Estimated by a model fitted to DFT

cubic Cu<sub>2</sub>O [Pn-3m], F on the O site adjacent to Si on the Cu site (F<sub>O</sub>–Si<sub>Cu</sub>) by ML-estimated DFT-HSE06 -> complex binding energy (F<sub>O</sub><sup>0</sup> + Si<sub>Cu</sub><sup>+</sup> -> (F<sub>O</sub>–Si<sub>Cu</sub>)<sup>+</sup>, positive means attraction) 0.24 eV
LaAlO3 [R-3c], Pd migration by the interstitial mechanism, rhombohedral, charge +4 by ML-DFT-r2SCAN -> migration barrier 3.08 eV
β-Si<sub>3</sub>N<sub>4</sub>, Ga on the N site adjacent to P on the Si site (Ga<sub>N</sub>–P<sub>Si</sub>) by surrogate DFT-HSE06 -> complex binding energy (Ga<sub>N</sub><sup>-</sup> + P<sub>Si</sub><sup>+</sup> -> (Ga<sub>N</sub>–P<sub>Si</sub>)<sup>0</sup>, positive means attraction) 2.21 eV
hexagonal SiC [P6<sub>3</sub>mc], vacancy-mediated As diffusion on the Si sublattice, 4H, q=-1 by estimated DFT-r2SCAN -> migration barrier 4.01 eV
Si, N on a lattice site adjacent to a Cr interstitial (N<sub>Si</sub>–Cr<sub>i</sub>) by ML-predicted DFT-HSE06 -> complex binding energy (N<sub>Si</sub><sup>0</sup> + Cr<sub>i</sub><sup>+</sup> -> (N<sub>Si</sub>–Cr<sub>i</sub>)<sup>+</sup>, positive means attraction) 1.19 eV
Ge [Fd-3m], Sb migration by the interstitial mechanism, diamond-cubic, charge -1 by surrogate DFT-r2SCAN -> migration barrier 0.93 eV
beta-Ga<sub>2</sub>O<sub>3</sub>, Cl on the O site adjacent to a Cr interstitial (Cl<sub>O</sub>–Cr<sub>i</sub>) by estimated DFT-HSE06 -> complex binding energy (Cl<sub>O</sub><sup>+</sup> + Cr<sub>i</sub><sup>2+</sup> -> (Cl<sub>O</sub>–Cr<sub>i</sub>)<sup>3+</sup>, positive means attraction) -0.88 eV
θ-Al<sub>2</sub>O<sub>3</sub>, In on the Al site adjacent to Te on the O site (In<sub>Al</sub>–Te<sub>O</sub>) by estimated DFT-HSE06 (remark: shallow levels aren't counted) -> E(4+/3+) - E<sub>VBM</sub> 0.28 eV